Machine-learning estimates, not calculations

| Compound | Functional | Remark | Work of separation [J/m2] |
|---|---|---|---|
| Fm-3m LaN(100) on P-421m BaTe3(001) | surrogate r²SCAN+rVV10 | - | 0.77 |
| Bi2Ir2O7(111) on top of NiSi2(111) | surrogate r²SCAN+rVV10 | - | 3.33 |
| Pd4S(100) on top of GdTaO4(001) | surrogate r²SCAN+rVV10 | this method failed a lab check: work of separation | 1.3 |
| TbN(100) on top of BaBr2(100) | surrogate r²SCAN+rVV10 | - | 0.43 |